Properties predicted by machine learning

| compound | functional | density (d) [g/cm3] |
|---|---|---|
| amorphous Al57Si23La20 oxide | an ML model of a learned potential | 3.59 |
| a-Ga9Ge6As10Te24Se51 | an ML model of a learned potential | 4.70 |
| amorphous Sb94Ta6 oxynitride with 29% N | an ML model of a learned potential | 5.31 |
| amorphous Mg52Si21La17Ni10 oxide | an ML model of a learned potential | 3.80 |
| a-P38S62 | an ML model of a learned potential | 2.36 |
| amorphous 72.6SiO2·21.7La2O3·5.7Al2O3 | an ML model of a learned potential | 3.82 |
| amorphous Si66Sc34 oxynitride with 5% N | an ML model of a learned potential | 2.70 |
| a-Ge34As9S57 | an ML model of a learned potential | 3.09 |
| a-Se84S16 | an ML model of a learned potential | 3.75 |
| a-Ga7Si25Se68 | an ML model of a learned potential | 3.35 |
| a-Al0.39Si0.39Sr0.22O1.019N0.377 | an ML model of a learned potential | 3.22 |
| amorphous Ga96Ti4 oxide | an ML model of a learned potential | 4.28 |